ML estimates for known or invented materials (not first-principles results).

We ran ML-r2SCAN on ScTa₃C₃ [I4₁32, no. 214] and found that its bulk modulus K is 234 GPa.

When the (001) surface of HgIrBr5 [P21] is calculated with ML-r2SCAN, the surface energy γ is 0.05 J/m².

We ran ML-r2SCAN on amorphous Te₀.₅₉Ge₀.₁₉Ga₀.₁₈Sb₀.₀₄ (remark: a learned potential made the glass) and found that its low-frequency dielectric constant is 23.1.

When β-In0.5Ga1.5O3/β-Al0.75Ga1.25O3 on β-Al0.5Ga1.5O3(010) is calculated with an ML model of a dielectric-dependent hybrid + spin-orbit coupling (remark: this method failed a lab check), the conduction band offset of β-Al₀.₇₅Ga₁.₂₅O₃ with respect to β-In₀.₅Ga₁.₅O₃ is 1.35 eV.

When Fm-3m SrF2(111) on P63/mmc MgMoN2(10-12) is calculated with ML-r²SCAN+rVV10 with HSE06 band edges, the valence band offset of SrF₂ with respect to MgMoN₂ is -6.11 eV.

We ran ML-HSE06 on F on Te's site in BiSbTe3 [R3m] (remark: further charges may be stable) and found that its (+/0) CTL above the VBM is 0.61 eV.

When BeGeSb₂(110) surface [I4̄2d, no. 122] (from the bulk band edges) is calculated with ML-r²SCAN+rVV10, the E_vac − E_VBM is 4.72 eV.

We ran ML-r2SCAN on Pr₂C₂Te(111̄) surface [C2/c, no. 15] and found that its surface energy γ is 0.64 J/m².

When the nickel(111)/vanadium pentoxide (001) (shcherbinaite structure) interface is calculated with ML-r²SCAN+rVV10 (remark: this method failed a lab check), the work of separation is 1.23 J/m².

We ran ML-r²SCAN+rVV10 on the Pt₂PBr₂ bilayer (remark: this method failed a lab check) and found that its work of separation is 0.311 J/m².

We ran ML-r2SCAN on Zn₄Pd₅In [P4/mmm, no. 123] and found that its bare plasma frequency ωpl is 6.77 eV.

When ReIr₃Cl₄F₁₂ [R3, no. 146] is calculated with ML-r²SCAN+rVV10, the estimated electronic band gap is 0.90 eV.

When Ba2SnB6Se18 [C2/c] is calculated with ML-r2SCAN, the average lattice thermal conductivity κL at 300 K without isotope scattering (Boltzmann transport equation, r2SCAN) is 0.45 W m-1 K-1.

We ran ML-r2SCAN on Sc3HfCo [P21/m] and found that its formation energy per atom is -0.05 eV per atom.

When face-centered cubic platinum(111)/orthorhombic TlAgTe(100) is calculated with ML-r²SCAN+rVV10 (remark: this method failed a lab check), the work of separation is 1.63 J/m².

We ran ML-HSE06 + spin-orbit coupling on the In₀.₂₅Al₀.₇₅P/In₀.₅Ga₀.₅As₀.₉₃₇₅P₀.₀₆₂₅ heterojunction, coherently strained to (110)-oriented Ge (remark: this method failed a lab check) and found that its valence band offset of In₀.₂₅Al₀.₇₅P with respect to In₀.₅Ga₀.₅As₀.₉₃₇₅P₀.₀₆₂₅ is -1.03 eV.